A fitted model's guesses for real and hypothetical materials.

[ML-r²SCAN] LiZn6In5 (C2/m), neutral Li vacancy, Li-rich: formation energy = 0.76 eV